Estimates, from a fitted model

Columns: ML-estimated band gap [electronvolts]; ML-estimated highest phonon frequency [cm⁻¹]; ML-estimated electronic dielectric constant
Cu2Y2O7 (space group Fd-3m, cubic) = 1.3, 683, 7.1
MgIn2Te4 = 1.6, 244, 7.6
O0.1N0.9 = 4.3, 2572, 2.59
Mg5Ca3Si4 = 0.8, 294, 15.1
Ni0.95Cr0.05I2 = 2.0, 236, 5.8
YScFe2O6 = 1.9, 676, 5.1
FeZn2KCl2O3 = 2.9, 738, 3.08
Sn3Ba6Ag4S16 = 2.2, 358, 5.9